Surrogate-model predictions

A Ca_Al substitution next to a Se_O substitution in theta-Al2O3 (C2/m) was studied in ML-estimated HSE06, where its defect-pair binding energy for Ca_Al(-1) + Se_O(+2) → Ca_Al–Se_O(+1) equals 1.92 eV. Within surrogate HSE06, a complex of a F_i interstitial and a Ni atom at an interstitial site in silicon is found to have a binding energy with pair and constituents neutral of 0.21 eV. The 1NN complex of Fe occupying one Hf site with an interstitial Cr atom in polar orthorhombic HfO2 was studied in ML-estimated HSE06, where its fixed-charge binding energy for Fe_Hf(0) + Cr_i(+3) → Fe_Hf–Cr_i(+3) equals 1.13 eV. Within ML-HSE06, S at a site normally held by Si with the O interstitial as its nearest neighbour in 4H-SiC (P63mc) is found to have a binding energy (positive if they attract) (S_Si(+2) + O_i(0) → S_Si–O_i(+2)) of 0.56 eV.